Surrogate-model predictions for materials that may not exist:

With ML-DFT-r2SCAN, we obtain for tetragonal YNaTe$_{2}$O$_{8}$ (I-4) (remark: without LO-TO splitting) a highest phonon wavenumber at q = 0 (without LO–TO splitting) of 799 cm-1. Calculations on CuPd(110) on CaZrO3(001) (orthorhombic perovskite structure) with ML-r2SCAN+rVV10 with HSE06 band edges yield an electron barrier height of 2.34 eV. Calculations on a-Si–Al–O–N (27.9 at.% Si, 11.4 at.% Al, 36.4 at.% O and 24.3 at.% N) with an ML model of a learned potential yield a ρ$_{mass}$ of 2.73 g/cm³. With ML-r2SCAN+rVV10, we obtain for a Bi(0001) coating on C-terminated Ti$_{3}$AlC(001) (remark: this method failed a lab check) a work of interfacial separation per unit area of 1.12 J/m². Calculations on a neutral Sn vacancy in Li2SnSe3 (C2/m) (Sn-rich) with ML-DFT-r2SCAN yield a defect formation enthalpy ΔH$_{f}$ of 3.16 eV. Calculations on a (010) slab of orthorhombic Y$_{5}$Ge (Cmmm) with ML-DFT-r2SCAN yield a γ$_{surf}$ of 0.93 J/m². With ML-r2SCAN+rVV10, we obtain for the (110) surface of LaOBr (F-43m) an E$_{vac}$ − E$_{VBM}$ of 5.77 eV. With ML-r2SCAN with HSE06 band edges, we obtain for ZrCu5 on In2AsP(001) (remark: this method failed a lab check) an electron barrier height of -0.15 eV. Calculations on a-B–W–Al–O–N (13.7 at.% B, 12.6 at.% W, 11.8 at.% Al, 34.1 at.% O and 27.9 at.% N) with ML-DFT-r2SCAN (remark: a learned potential made the glass) yield a zero-frequency dielectric constant of 9.9. Calculations on monoclinic GdMgRuB$_{6}$ (P2/m) with ML-DFT-r2SCAN yield a predicted band gap of 0.00 eV. With ML-DFT-HSE06, we obtain for O-site N in trigonal CaAs$_{2}$O$_{6}$ (P-31m) (remark: further charges may be stable) a (-/0) defect level above the top of the valence band of 3.14 eV. With ML-r2SCAN with HSE06 band edges, we obtain for the Si vacancy in monoclinic YSiS$_{3}$ (P2$_{1}$/c) (in the growth that favours it most) (remark: further charges may be stable) a midgap formation energy of 1.65 eV.